Surrogate-model predictions for possibly hypothetical materials (not calculations):

Cu4Co3Hf2 (Fmmm, no. 69) / ML-r2SCAN / imaginary part of the dielectric constant due to interband transitions at 5 eV 8.23
Ni3Y6LaCa3Sr2 (R3m, no. 160) / ML-r2SCAN+rVV10 / imaginary part of the dielectric constant due to interband transitions at 5 eV 3.36
W6TaN8 (P63/mmc, no. 194) / ML-r2SCAN / imaginary part of the dielectric constant due to interband transitions at 5 eV 11.9
Sc6TeSeS (P2/c, no. 13) / ML-r2SCAN / imaginary part of the dielectric constant due to interband transitions at 5 eV 6.87